These calculated values have been blurred a little, so none is exact

Formula  System  Functional  Result
sapphire (aluminum oxide)  (Zn_Al + Y_Al) complex  approximate HSE06  binding energy Eb (positive means attraction) for (Y_Al–Zn_Al)× from Y_Al× + Zn_Al× 0.59 eV
m-hafnia  (Cu_i + Al_Hf) complex  approximate HSE06  (2+/+) CTL above the VBM 0.53 eV